{"compound": "KU3O9", "space_group": "Cm", "method": "ML-hybrid DFT (HSE06)", "estimated band gap [eV]": 2.75}